Values estimated by a neural network for possibly hypothetical materials

Calculations on Ra2AlPSe5 (Cc) with ML-r²SCAN+rVV10 (remark: without LO-TO splitting) yield a highest Γ-point phonon frequency of 477 cm^-1. With ML-HSE06, we obtain for magnesium orthogermanate (Mg2GeO4) (P4122) (remark: without LO-TO splitting) a highest Γ-point phonon frequency of 747 cm^-1. Calculations on Zn12Cu3Se2O21 (Fddd) with ML-r2SCAN (remark: without LO-TO splitting) yield a highest Γ-point phonon frequency of 697 cm^-1. Calculations on Ba2V4Te3O18 (C2/c) with ML-r2SCAN (remark: without LO-TO splitting) yield a highest Γ-point phonon frequency of 960 cm^-1. With ML-r2SCAN, we obtain for NdGeSbO6 (P312) (remark: without LO-TO splitting) a highest Γ-point phonon frequency of 710 cm^-1. With ML-r²SCAN+U, we obtain for UTi2O6 (P-31m) (remark: without LO-TO splitting) a highest Γ-point phonon frequency of 689 cm^-1. With ML-r²SCAN+rVV10, we obtain for NdOCl (P4/nmm) (remark: without LO-TO splitting) a highest Γ-point phonon frequency of 497 cm^-1. Calculations on K4TeO5 (P3121) with ML-r2SCAN (remark: without LO-TO splitting) yield a highest Γ-point phonon frequency of 670 cm^-1. With ML-r2SCAN, we obtain for Y2CuO4 (Cmce) (remark: without LO-TO splitting) a highest Γ-point phonon frequency of 633 cm^-1. Calculations on FeSe3O (P1) with ML-r²SCAN+rVV10 (remark: without LO-TO splitting) yield a highest Γ-point phonon frequency of 637 cm^-1. Calculations on BeMgGe2N4 (I-4) with ML-r2SCAN (remark: without LO-TO splitting) yield a highest Γ-point phonon frequency of 787 cm^-1. With ML-PBE0, we obtain for Mg3CdSi10O24 (I222) (remark: without LO-TO splitting) a highest Γ-point phonon frequency of 1224 cm^-1. Calculations on Sr3ZrNb2O9 (P-3m1) with ML-r2SCAN (remark: without LO-TO splitting) yield a highest Γ-point phonon frequency of 782 cm^-1. Calculations on PtS2O7 (P21/c) with ML-r2SCAN (remark: without LO-TO splitting) yield a highest Γ-point phonon frequency of 1328 cm^-1. With ML-r²SCAN+U, we obtain for MnSnPO6 (P321) (remark: without LO-TO splitting) a highest Γ-point phonon frequency of 957 cm^-1. With ML-PBEsol+U, we obtain for Na2ZnSi2O6 (C2/c) (remark: without LO-TO splitting) a highest Γ-point phonon frequency of 1050 cm^-1. Calculations on BeSnAs2 (I-42d) with ML-r²SCAN+rVV10 (remark: without LO-TO splitting) yield a highest Γ-point phonon frequency of 537 cm^-1. With ML-r²SCAN+rVV10, we obtain for Ga2TeS2 (I41md) (remark: without LO-TO splitting) a highest Γ-point phonon frequency of 391 cm^-1. With ML-r2SCAN, we obtain for Ag2In2CO6 (C2/m) (remark: without LO-TO splitting) a highest Γ-point phonon frequency of 1271 cm^-1. Calculations on Zr5Sn3 (P63/mcm) with ML-r2SCAN (remark: without LO-TO splitting) yield a highest Γ-point phonon frequency of 257 cm^-1. Calculations on V3TeO8 (P1) with ML-r²SCAN+U (remark: without LO-TO splitting) yield a highest Γ-point phonon frequency of 885 cm^-1. With ML-r2SCAN, we obtain for NdYSc2O6 (P21/m) (remark: without LO-TO splitting) a highest Γ-point phonon frequency of 689 cm^-1. With ML-r²SCAN+rVV10, we obtain for Sc3Au3Bi4 (I-43d) (remark: without LO-TO splitting) a highest Γ-point phonon frequency of 190 cm^-1. With ML-r2SCAN, we obtain for Rb3TiGe2PO10 (I-4) (remark: without LO-TO splitting) a highest Γ-point phonon frequency of 1051 cm^-1.